Learned estimates of DFT results for real and hypothetical materials (not simulated directly):

When tetragonal Mg<sub>3</sub>MnTe<sub>4</sub> (P-4m2, tetragonal) is calculated with ML-r2SCAN and r2SCAN+rVV10, the static relative permittivity is 7.5.

When orthorhombic Ca<sub>3</sub>SnHg<sub>3</sub>Te<sub>11</sub> (Pmc2<sub>1</sub>, orthorhombic) is calculated with ML-r2SCAN0, the static relative permittivity is 19.4.

When monoclinic Ba<sub>6</sub>PoSe<sub>3</sub>S<sub>2</sub> (Pm, monoclinic) is calculated with ML-r2SCAN and r2SCAN+rVV10, the static relative permittivity is 12.6.

When rhombohedral SrSb<sub>2</sub>Lu<sub>2</sub>O<sub>7</sub> (R32, rhombohedral) is calculated with ML-r2SCAN, the static relative permittivity is 9.7.

When trigonal NdHfSbO<sub>6</sub> (P312, trigonal) is calculated with ML-HSE06, the static relative permittivity is 15.3.

We ran ML-r2SCAN on monoclinic NaGaS<sub>2</sub> (Pm, monoclinic) and found that its static relative permittivity is 8.3.

We ran ML-r2SCAN on tetragonal PrZnSbO (P4/nmm, tetragonal) and found that its static relative permittivity is 24.0.

When BiAsO4 (C2/c) is calculated with ML-r2SCANh, the static relative permittivity is 25.1.

When triclinic KVH<sub>2</sub>Cl<sub>8</sub> (P-1, triclinic) is calculated with ML-r2SCAN and r2SCAN+rVV10, the static relative permittivity is 8.1.

When Mn4Nb2O9 (P-3c1) is calculated with ML-r2SCAN+U and HSE06, the static relative permittivity is 18.3.

When tetragonal CuPS<sub>3</sub> (P4<sub>2</sub>/mnm, tetragonal) is calculated with ML-r2SCAN, the static relative permittivity is 7.8.

When Cs2Mg2Cl3F3 (P1) is calculated with ML-r2SCAN, the static relative permittivity is 7.1.

We ran ML-r2SCAN and r2SCAN+rVV10 on trigonal Sr<sub>2</sub>MgS<sub>3</sub> (P-3m1, trigonal) and found that its static relative permittivity is 13.2.

When BaCaPF (P4/nmm) is calculated with ML-r2SCAN, the static relative permittivity is 13.8.

When hexagonal BaSiGe<sub>3</sub>O<sub>9</sub> (P-6c2, hexagonal) is calculated with ML-r2SCAN, the static relative permittivity is 8.7.

We ran ML-r2SCANh on monoclinic MgTi<sub>3</sub>O<sub>7</sub> (P2<sub>1</sub>/m, monoclinic) and found that its static relative permittivity is 27.9.

When orthorhombic TaBiO<sub>4</sub> (Pna2<sub>1</sub>, orthorhombic) is calculated with ML-r2SCAN, the static relative permittivity is 64.8.

We ran ML-r2SCAN on Be2ZnSi4S11 (C2/c) and found that its static relative permittivity is 7.0.

When Fe2Cu3H15C10O10 (Fdd2) is calculated with ML-r2SCAN, the static relative permittivity is 5.29.

When triclinic Sc<sub>7</sub>ZnGe<sub>7</sub>B<sub>9</sub>O<sub>39</sub> (P-1, triclinic) is calculated with ML-r2SCAN, the static relative permittivity is 13.0.

When orthorhombic BeB<sub>12</sub>C<sub>2</sub> (Pnma, orthorhombic) is calculated with ML-r2SCAN, the static relative permittivity is 9.6.

We ran ML-r2SCAN on monoclinic RbAl<sub>11</sub>O<sub>17</sub> (C2/m, monoclinic) and found that its static relative permittivity is 8.7.

We ran ML-r2SCAN on wurtzstannite Cu<sub>2</sub>ZnSnS<sub>4</sub> and found that its static relative permittivity is 11.2.

When hexagonal Mo<sub>2</sub>WN<sub>6</sub> (P6<sub>3</sub>/mmc, hexagonal) is calculated with ML-r2SCAN, the static relative permittivity is 17.3.

We ran ML-r2SCAN and r2SCAN+rVV10 on monoclinic Bi<sub>2</sub>Te<sub>3</sub> (Cc, monoclinic) and found that its static relative permittivity is 66.

We ran ML-r2SCAN and r2SCAN+rVV10 on monoclinic CdAlSbS (P2<sub>1</sub>, monoclinic) and found that its static relative permittivity is 10.7.

We ran ML-PBEsol+U on tetragonal CrSnRuS<sub>6</sub> (P4<sub>2</sub>nm, tetragonal) and found that its static relative permittivity is 23.4.

When monoclinic GaCrO<sub>3</sub> (C2/c, monoclinic) is calculated with ML-r2SCAN+U, with HSE06's ε∞, the static relative permittivity is 9.1.

We ran ML-r2SCAN and HSE06 on orthorhombic HfV<sub>2</sub>O<sub>5</sub> (Cmc2<sub>1</sub>, orthorhombic) and found that its static relative permittivity is 13.6.

We ran ML-r2SCAN on monoclinic Cs<sub>2</sub>NaYF<sub>6</sub> (P2<sub>1</sub>/c, monoclinic) and found that its static relative permittivity is 8.1.

When monoclinic Ni<sub>2</sub>InSeS<sub>2</sub> (Cc, monoclinic) is calculated with ML-r2SCAN, the static relative permittivity is 17.0.

When monoclinic Mg<sub>3</sub>Hf<sub>2</sub>TiN<sub>6</sub> (C2/m, monoclinic) is calculated with ML-r2SCAN, the static relative permittivity is 74.